InxAl1−xP (x = 0.375)/ZnSe heterojunction on a (001) GaP substrate
functional: ML-HSE06 + SOC
remark: this method failed a lab check
conduction band offset ΔE_c (positive if lower in In0.375Al0.625P): 0.27 eV

Al0.9375Ga0.0625As0.6875P0.3125/GaAs heterojunction on a (110) GaAs substrate
functional: ML-HSE06 + SOC
remark: this method failed a lab check
conduction band offset ΔE_c (positive if lower in Al0.9375Ga0.0625As0.6875P0.3125): -0.02 eV